# Learned estimates of DFT results for possibly hypothetical materials (not simulated directly)

With an ML model of a dielectric-dependent hybrid + SOC, we obtain for the CaₓPb₁₋ₓZrO₃ (x = 0.5)/BaₓSr₁₋ₓTiO₃ (x = 0.5) heterojunction, strained to AgNbO₃ (001) (remark: this method failed a lab check) an electron barrier from the first layer into the second of -1.89 eV. With an ML model of a dielectric-dependent hybrid + SOC, we obtain for LaAl0.25Sc0.75O3/Ba0.5Sr0.5TiO3 on BiLuO3(001) (remark: this method failed a lab check) an electron barrier from the first layer into the second of -2.74 eV. Calculations on the KTaO₃/NaSbO₃ heterojunction, strained to LaAl₀.₅Y₀.₅O₃ (001) with an ML model of a dielectric-dependent hybrid + SOC (remark: this method failed a lab check) yield an electron barrier from the first layer into the second of -1.27 eV. Calculations on the β-Al₀.₅In₀.₂₅Ga₁.₂₅O₃/β-(AlₓGa₁₋ₓ)₂O₃ (x = 0.625) heterojunction, strained to β-In₀.₅Ga₁.₅O₃ (010) with an ML model of a dielectric-dependent hybrid + SOC (remark: this method failed a lab check) yield an electron barrier from the first layer into the second of 0.89 eV.